ML estimates for materials that may not exist.

With ML-DFT (r2SCAN), we obtain for Sr2Rh2As (C2/c) a position of the lowest plasmon resonance of 11.2 eV.

With ML-DFT (r2SCAN), we obtain for Sc2ZrRh4Ge (P4/mmm) a position of the lowest plasmon resonance of 13.5 eV.

With ML-DFT (r2SCAN), we obtain for LaSc2In (P4/mmm) a position of the lowest plasmon resonance of 12.0 eV.

With ML-DFT (r2SCAN), we obtain for Zr2Au (Pnma, #62) a position of the lowest plasmon resonance of 14.4 eV.

With ML-DFT (r2SCAN), we obtain for In2Rh9Zn (P4/mmm, #123) a position of the lowest plasmon resonance of 17.9 eV.

With ML-DFT (r2SCAN), we obtain for K2Sr4Ag8Sn8Ir7 (P-4m2, #115) a position of the lowest plasmon resonance of 11.3 eV.

Calculations on PdAuAl4 (C2/m) with ML-DFT (r2SCAN) yield a position of the lowest plasmon resonance of 16.6 eV.

With ML-DFT (r2SCAN), we obtain for Ba3Zn2Pd8Ru3 (Imma, #74) a position of the lowest plasmon resonance of 9.2 eV.